Estimated by a model fitted to DFT

AgInO2(01-12) with a LaSn3(100) overlayer
functional: ML-estimated r²SCAN+rVV10
remark: this method failed a lab check: work of separation
W_sep: 1.45 J/m^2

Na3Sb(10-10) with a Sr3SiO5(110) overlayer
functional: ML-estimated r²SCAN+rVV10
W_sep: 1.31 J/m^2

I4/mcm Zr2Ni(101) on C2/m BaBiO3(010)
functional: ML-estimated r²SCAN+rVV10
remark: this method failed a lab check: work of separation
W_sep: 4.34 J/m^2

TaB2(0001) with a PdTe2(0001) overlayer
functional: ML-estimated r²SCAN+rVV10
W_sep: 2.6 J/m^2

LiOH(001) with a MgTe2(100) overlayer
functional: ML-estimated r²SCAN+rVV10
W_sep: 0.2 J/m^2

P63/mmc Ta3AlC2(0001) on I41/amd Sn(110)
functional: ML-estimated r²SCAN+rVV10
W_sep: 3.13 J/m^2

Al3Sc(111) on Li2O(110) (antifluorite structure)
functional: ML-estimated r²SCAN+rVV10
remark: this method failed a lab check: a work of adhesion's change between two substrates
W_sep: 1.33 J/m^2

Tb(10-11) with a K(111) overlayer
functional: ML-estimated r²SCAN+rVV10
W_sep: 0.52 J/m^2

Fd-3m PrMg2(111) on Pm-3m TbHg(111)
functional: ML-estimated r²SCAN+rVV10
W_sep: 2.22 J/m^2

La(111) on Mn5Si3-type Ti5Si3(10−10)
functional: ML-estimated r²SCAN+rVV10
remark: this method has passed no lab check, and failed one on pairs that react
W_sep: 2.7 J/m^2

Pnma FeB(210) on Pnma Sb2Se3(100)
functional: ML-estimated r²SCAN+rVV10
remark: this method failed a lab check: work of separation
W_sep: 1.12 J/m^2

Th(111) with a SrSn2As2(0001) overlayer
functional: ML-estimated r²SCAN+rVV10
W_sep: 1.29 J/m^2

AuSn4(001) with a Mg(10-11) overlayer
functional: ML-estimated r²SCAN+rVV10
W_sep: 1.3 J/m^2

Th3N4(0001) with a TiS3(10-1) overlayer
functional: ML-estimated r²SCAN+rVV10
W_sep: 0.8 J/m^2

TiTe2(0001) with a SrHg(110) overlayer
functional: ML-estimated r²SCAN+rVV10
W_sep: 1.17 J/m^2

hexagonal NbN(10-10) with a Ni3Se2(10-11) overlayer
functional: ML-estimated r²SCAN+rVV10
W_sep: 1.1 J/m^2

Pnma BaCu2Se2(100) on I-42d AgAlSe2(110)
functional: ML-estimated r²SCAN+rVV10
W_sep: 1 J/m^2

Mo(110) on IrSi(011) (MnP structure)
functional: ML-estimated r²SCAN+rVV10
remark: this method has passed no lab check, and failed one on pairs that react
W_sep: 4.19 J/m^2

I-42m V3S(101) on Cmcm NiB(110)
functional: ML-estimated r²SCAN+rVV10
W_sep: 4.18 J/m^2

MgPdF6(01-12) with a Co2Si(001) overlayer
functional: ML-estimated r²SCAN+rVV10
remark: this method failed a lab check: work of separation
W_sep: 2.83 J/m^2

Ti5Al2C3(0001) with a LaRh(010) overlayer
functional: ML-estimated r²SCAN+rVV10
W_sep: 2.63 J/m^2

Pna21 MgSiN2(010) on R-3c TeO3(01-12)
functional: ML-estimated r²SCAN+rVV10
W_sep: 3.32 J/m^2

RuP2(010) with a NbGe2(0001) overlayer
functional: ML-estimated r²SCAN+rVV10
remark: this method failed a lab check: work of separation
W_sep: 2.49 J/m^2

t-ZrO2(100) with a tetragonal MoO2(100) overlayer
functional: ML-estimated r²SCAN+rVV10
remark: this method failed a lab check: work of separation
W_sep: 1.17 J/m^2

Al(001) on TiAl-terminated antiperovskite-type Ti3AlN(001)
functional: ML-estimated r²SCAN+rVV10
remark: this method has passed no lab check, and failed one on pairs that react
W_sep: 2.46 J/m^2

NiSb(10-11) with a Ni(111) overlayer
functional: ML-estimated r²SCAN+rVV10
W_sep: 2.95 J/m^2

Lu2Ti2O7(100) with a MgTe2(100) overlayer
functional: ML-estimated r²SCAN+rVV10
W_sep: 0.89 J/m^2

ScNiBi(110) with a LaRu2(110) overlayer
functional: ML-estimated r²SCAN+rVV10
remark: this method failed a lab check: work of separation
W_sep: 2.49 J/m^2

NiSb(0001) with a Dy(10-10) overlayer
functional: ML-estimated r²SCAN+rVV10
W_sep: 3.43 J/m^2

P6/mmm MgB2(0001) on C2/m CoGe(001)
functional: ML-estimated r²SCAN+rVV10
W_sep: 4.09 J/m^2

Pm-3m VTc(100) on Pm-3m BaSnO3(100)
functional: ML-estimated r²SCAN+rVV10
remark: this method failed a lab check: work of separation
W_sep: 3.98 J/m^2

CaMg2N2(10-11) with a RuO2(100) overlayer
functional: ML-estimated r²SCAN+rVV10
remark: this method failed a lab check: work of separation
W_sep: 1.21 J/m^2